ML estimates for known or invented materials (not simulated directly):

1. MoNb2Ni3 (P2_1/m), (10-1) facet: an ML model of the study of adsorption in HSE06+D4 (starting from r2SCAN's structures) HSE06+D4 adsorption energy of oxygen -2.08 eV
2. AgCr6S8 (R-3), neutral silver monovacancy, Ag-rich conditions: ML-r2SCAN meta-GGA formation energy E_f 0.40 eV
3. P3S4Sc8 (C2/m), neutral sulfur monovacancy, S-rich conditions: ML-r2SCAN meta-GGA formation energy E_f 4.70 eV
4. Zr (P63/mmc), dilute Mn solute: ML-r2SCAN meta-GGA heat of solution ΔH_sol from the pure element 0.36 eV